Machine-learning estimates, not calculations

Im-3m Nb(110) grown on P2$_{1}$/c NdPO$_{4}$(001); ML-estimated r2SCAN+rVV10 (remark: this method failed a lab check: work of separation); ideal work of separation: 1.57 J/m^2
Im-3m Li(110) grown on P3$_{1}$21 B$_{2}$O$_{3}$(01-11); ML-estimated r2SCAN+rVV10 (remark: this method failed a lab check: work of separation); ideal work of separation: 0.9 J/m^2
Fm-3m Co2FeAl(110) on C2/c Pd5B2(100); ML-estimated r2SCAN+rVV10; ideal work of separation: 3.59 J/m^2
F-43m GaAs(110) on P-4m2 Ga2AsP(112) [zincblende (110)]; ML-estimated r2SCAN+rVV10; ideal work of separation: 1.83 J/m^2